Machine-learning estimates, not calculations

zinc monoxide (ZnO), C-Si pair (Cᵢ–Si_Zn) / ML-HSE06 / pairing energy (Si_Zn²⁺ + Cᵢ⁰ ⇌ (Si_Zn–Cᵢ)²⁺, positive = bound): 0.3 eV
cubic diamond (carbon), Zn-As pair (Zn_C–As_C) / estimated HSE06 / pairing energy (Fermi energy at mid-gap, positive = bound): 1.82 eV